ML estimates for real and hypothetical materials (not first-principles results)

| Compound | Symmetry | Case | Theory | Remark | Result |
|---|---|---|---|---|---|
| In(101) grown on InSe(0001) (P6₃/mmc) | - | - | ML-r²SCAN+rVV10 | this method failed a lab check | W_sep 0.3 J/m² |
| CdGaBO4 | I-4 | Ga migration by the vacancy mechanism, charge: 2, path: the easiest | ML-HSE06 on a learned potential's paths | - | migration barrier Em 1.7 eV |